| crystal | symmetry | case | theory | heat of solution from its element [eV] |
|---|---|---|---|---|
| Cr | Im-3m | Se at infinite dilution | ML-r2SCAN | 1.61 |